ML-DFT-r2SCAN predicts that Ca2Ga7 (R-3m) has a ΔEf of -0.36 eV per atom.
ML-r2SCAN with HSE06 band edges gives Pr_{Sc} in yttrium orthoscandate (P6_3cm, no. 185) (in the growth that favours it most) (remark: further charges may be stable) an E_form (EF at midgap) of 1.08 eV.
ML-DFT-r2SCAN predicts that calcium strontium chromium nitride (CaSr2CrN4) (Pmn2_1, no. 31) (remark: without LO-TO splitting) has a highest optical phonon frequency at Γ of 867 cm^-1.
ML-DFT-r2SCAN gives calcium plutonium oxide (Ca9Pu3O8) (P4/mmm, no. 123) a ΔEf of -2.57 eV per atom.
ML-HSE06+SOC predicts that the HgMgS (Hg fraction 0.125)/SiGe (Ge fraction 0.21875) heterojunction, (110) orientation, at the in-plane lattice constant of AlAs0.25P0.75 (remark: this method failed a lab check) has a conduction band lineup (second layer measured from the first layer) of -0.15 eV.
ML-DFT-HSE06 predicts that ScWN3 (Cmcm) has a high-frequency relative permittivity of 8.2.
ML-HSE06+SOC gives In0.1875Al0.625Ga0.1875As0.375P0.625/In0.6875Al0.3125P on InAs(001) (remark: this method failed a lab check) a conduction band lineup (second layer measured from the first layer) of 0.14 eV.
ML-r2SCAN+rVV10 predicts that aluminum zirconium selenide (AlZrSe) (P4/nmm, no. 129) has a bulk modulus B of 105 GPa.
ML-DFT-r2SCAN gives Ge4Mn2S29Y12 (P2_1, no. 4) (at 300 K) a lattice thermal conductivity κl in the absence of isotopic disorder of 1.15 W/mK.
ML-r2SCAN+rVV10 with HSE06 band edges predicts that monolayer phosphorene in contact with VN(100) (remark: this method failed a lab check) has an n-type Schottky barrier height of 0.21 eV.
ML-RPBE gives the (10-10) surface of La4Ta2Mo4AsC7 (P3) a N adsorption energy (RPBE) of -1.34 eV.
ML-DFT-r2SCAN predicts that N3O2Sc5 (R-3m, no. 166) has a predicted band gap Eg of 0.00 eV.